Surrogate-model predictions

formula & method & remark & result \\
\hline
sodium chloride (100) covered by Ir3Si4(100) & ML-estimated r²SCAN+rVV10 & this method failed a lab check: work of separation & ideal work of separation (W_sep) 0.35 J/m^2 \\
hexagonal cadmium sulfide (10-10) covered by yttrium fluorosulfide (0001) & ML-estimated r²SCAN+rVV10 & - & ideal work of separation (W_sep) 0.92 J/m^2 \\
tantalum diboride (0001) covered by dysprosium dihydride (111) & ML-estimated r²SCAN+rVV10 & - & ideal work of separation (W_sep) 3.36 J/m^2 \\
LiTl(100) covered by Cu6Sn5(100) & ML-estimated r²SCAN+rVV10 & - & ideal work of separation (W_sep) 1.51 J/m^2 \\
tetragonal molybdenum dioxide (100) covered by Ti5Se4(100) & ML-estimated r²SCAN+rVV10 & - & ideal work of separation (W_sep) 1.83 J/m^2 \\
Pnma Ru2Si(010) on F-43m InP(110) & ML-estimated r²SCAN+rVV10 & this method failed a lab check: work of separation & ideal work of separation (W_sep) 2.48 J/m^2 \\
calcium cyanamide (11-20) covered by BaAgSb(0001) & ML-estimated r²SCAN+rVV10 & - & ideal work of separation (W_sep) 0.37 J/m^2 \\
P63/mmc C(0001) on P-31c Ti3O(10-10) & ML-estimated r²SCAN+rVV10 & - & ideal work of separation (W_sep) 1.28 J/m^2 \\
magnesium scandium sulfide (100) covered by lead(100) & ML-estimated r²SCAN+rVV10 & this method failed a lab check: work of separation & ideal work of separation (W_sep) 0.51 J/m^2 \\
pentatungsten trisilicide (101) covered by thulium(0001) & ML-estimated r²SCAN+rVV10 & - & ideal work of separation (W_sep) 3.78 J/m^2 \\
LuPd(100) covered by molybdenum digermanide (101) & ML-estimated r²SCAN+rVV10 & - & ideal work of separation (W_sep) 3.57 J/m^2 \\
Im-3m Fe(110) on R-3m KNdTe2(10-14) & ML-estimated r²SCAN+rVV10 & this method failed a lab check: work of separation & ideal work of separation (W_sep) 1.31 J/m^2 \\
ruthenium(0001)/tantalum pentoxide (111) (B-type pentoxide structure) stack & ML-estimated r²SCAN+rVV10 & this method failed a lab check: a work of adhesion's change between two substrates & separation work 1.54 J/m^2 \\
CuAu(101)/niobium disilicide (0001) (C40 structure) stack & ML-estimated r²SCAN+rVV10 & this method has passed no lab check, and failed one on pairs that react & separation work 3.03 J/m^2 \\
Zr2Ni(110) covered by NdMg2(111) & ML-estimated r²SCAN+rVV10 & - & ideal work of separation (W_sep) 2.65 J/m^2 \\
Ni3Sn4(001) covered by Ti2AlC(0001) & ML-estimated r²SCAN+rVV10 & - & ideal work of separation (W_sep) 3.71 J/m^2 \\